La0.5Y0.5LuO3/K0.5Na0.5TaO3 heterojunction, coherently strained to (001)-oriented BaSnO3
functional: an ML model of a dielectric-dependent hybrid with spin–orbit coupling
remark: this method failed a lab check
electron barrier from the first layer into the second: -3.0 eV

AgNbO3/LaGaO3 heterojunction, coherently strained to (001)-oriented SrTiO3
functional: an ML model of a dielectric-dependent hybrid with spin–orbit coupling
remark: this method failed a lab check
electron barrier from the first layer into the second: 2.6 eV